{"compound": "58ZrO2–42HfO2 glass (mol%)", "method": "ML-r2SCAN+rVV10", "remark": "a learned potential made the glass", "energy of formation [eV per atom]": -3.7}
{"compound": "Ca5VO6", "space_group": "C2/m", "method": "ML-DFT-HSE06", "optical permittivity ε_opt": 3.6}
{"compound": "ZrCr2/AlGaN2(0001) Schottky contact", "method": "ML-r2SCAN with HSE06 band edges", "remark": "this method failed a lab check", "n-type Schottky barrier height [eV]": 0.9}
{"compound": "Ba2Sc8Mg3Ir5", "space_group": "I4/mmm", "method": "ML-DFT-r2SCAN", "bulk modulus B_0 [GPa]": 38}